Crystal	Symmetry	Functional	Remark	r2SCAN+SOC band gap [eV]
CdIn2Se2S2	C2/c	ML-r2SCAN + SOC	-	1.43
B$_{12}$H$_{10}$Cl$_3$N$_2$Ru	P-1	ML-r2SCAN + SOC	-	1.44
Ca3CeTh2P6	C2/m	ML-r2SCAN + SOC	-	0.72
CaMg2Cl6	P-31m	ML-r2SCAN + SOC	-	6.30
PtSi2O6	P21/c	ML-r2SCAN + SOC	-	2.20
Cu$_2$WAu$_4$O$_{11}$	P312	ML-r2SCAN + SOC	-	0.80
scandium oxide hydroxide	I4/m	ML-r2SCAN + SOC	-	4.71
Tl$_4$Tm$_3$BiS$_8$	R-3m	ML-r2SCAN + SOC	4f levels left out	0.75
C$_{12}$H$_{19}$N$_3$O$_2$	P-1	ML-r2SCAN + SOC	-	4.25
C$_{23}$H$_{45}$F$_3$O$_3$	P-1	ML-r2SCAN + SOC	-	5.32
Ca$_2$CdBiSb	Cmc2$_1$	ML-r2SCAN + SOC	-	0.19
FrKGeO$_3$	C2/c	ML-r2SCAN + SOC	-	3.55
BaWN$_3$	P1	ML-r2SCAN + SOC	-	1.21
Li$_4$Ce$_4$Ag$_4$Se$_3$S$_9$	P1	ML-r2SCAN + SOC	-	0.45
Zr$_4$H$_{16}$N$_{10}$O$_6$S	P-1	ML-r2SCAN + SOC	-	3.53
K$_2$RbSn$_2$Br$_7$	I4/mmm	ML-r2SCAN + SOC	-	0.97
Cs2ThMnCl8	C2/c	ML-r2SCAN + SOC	-	3.47
NaInBr$_4$	P2$_1$2$_1$2$_1$	ML-r2SCAN + SOC	-	3.26
thallium(I) tetrachloroaluminate	Pnma	ML-r2SCAN + SOC	-	4.86
PrPaO4	I41/amd	ML-r2SCAN + SOC	4f levels left out	3.17
MgIn$_2$S$_2$Se$_2$	C2	ML-r2SCAN + SOC	-	1.92
MnC2O4	C2/c, No. 15	ML-r2SCAN + SOC	-	2.72
TlRbGeTe$_3$	C2/m	ML-r2SCAN + SOC	-	0.75
Ti2Si3O10	Cmm2	ML-r2SCAN + SOC	-	2.92
SrTlHg2F7	Cc	ML-r2SCAN + SOC	-	2.64
Mg$_6$VO$_4$(PO$_4$)$_3$	I4/mmm	ML-r2SCAN + SOC	-	3.75
Sr$_3$Bi$_2$Se$_2$S$_4$	Pmn2$_1$	ML-r2SCAN + SOC	-	0.68
FrTa(AsO4)2	P1	ML-r2SCAN + SOC	-	3.83
BaGe$_2$F$_6$	C2/m	ML-r2SCAN + SOC	-	4.37
dichlorodioxomolybdenum(VI)	Cmc2$_1$	ML-r2SCAN + SOC	-	2.31
Bi$_4$O$_4$ICl$_3$	P4mm	ML-r2SCAN + SOC	-	1.46
C$_6$H$_2$N$_3$O$_7$Tl	P2$_1$/c	ML-r2SCAN + SOC	-	1.94